Machine-learning estimates, not calculations

When ThP(100)/Rh(100) is calculated with ML-estimated r2SCAN+rVV10, the work of interfacial separation is 4 J/m².

When NbSe2(0001)/TbMg(111) is calculated with ML-estimated r2SCAN+rVV10, the work of interfacial separation is 2.5 J/m².

We ran ML-estimated r2SCAN+rVV10 on C2/m Ti8Se3(001) on Pm-3m NbIr3(110) and found that its work of interfacial separation is 4.8 J/m².

When Hf5Ge3(10-10)/ZnGeAs2(110) is calculated with ML-estimated r2SCAN+rVV10 (remark: this method failed a lab check: work of separation), the work of interfacial separation is 2.6 J/m².

When the BaO(110) (rock salt structure)/In(101) interface is calculated with ML-estimated r2SCAN+rVV10 (remark: this method failed a lab check: a work of adhesion's change between two substrates), the work of separation (WoS) is 1 J/m².

When Au(110)/Zr3Al3C5(0001) is calculated with ML-estimated r2SCAN+rVV10, the work of interfacial separation is 2.8 J/m².

When Y3TaO7(010)/SrWO4(001) is calculated with ML-estimated r2SCAN+rVV10, the work of interfacial separation is 1.3 J/m².

When CuSe2(010)/BaZrO3(110) is calculated with ML-estimated r2SCAN+rVV10 (remark: this method failed a lab check: work of separation), the work of interfacial separation is 0.5 J/m².